Machine-learning estimates, not calculations

[ML-r²SCAN+rVV10] P6₃/mmc Re(101̄0)/R3̄m LaCuO₂(112̄0) interface (remark: this method failed a lab check: work of separation): work of separation = 1.54 J/m^2
[ML-r²SCAN+rVV10] Pm-3m HfRu(110) on Fd-3m HfW2(110): work of separation = 4.84 J/m^2
[ML-r²SCAN+rVV10] Pnma Sr₃GeO(100)/I4̄2d CuBSe₂(110) interface: work of separation = 1.39 J/m^2
[ML-r²SCAN+rVV10] P6/mmm SrPd₅(101̄0)/C2/c ZnSiO₃(100) interface (remark: this method failed a lab check: work of separation): work of separation = 2.04 J/m^2
[ML-r²SCAN+rVV10] thortveitite-type Y₂Si₂O₇(111) with a TiAl(101) overlayer (remark: this method failed a lab check: a work of adhesion's change between two substrates): work of separation = 1.29 J/m^2
[ML-r²SCAN+rVV10] Pna2₁ CdP₂(100)/Pm3̄m PbTiO₃(110) interface: work of separation = 0.89 J/m^2
[ML-r²SCAN+rVV10] P3̄m1 Ti₂O(011̄1)/P6₃/mmc K₃As(0001) interface (remark: this method failed a lab check: work of separation): work of separation = 0.78 J/m^2
[ML-r²SCAN+rVV10] Fm3̄m ThN(100)/Fm3̄m Co₂MnAl(100) interface: work of separation = 2.92 J/m^2